Machine-learning estimates, not calculations

P63/mmc Ti2AlC(0001) on Cmce KO(111) | ML-predicted r2SCAN+rVV10 (remark: this method failed a lab check: work of separation) | work of separation W_sep: 0.4 J/m2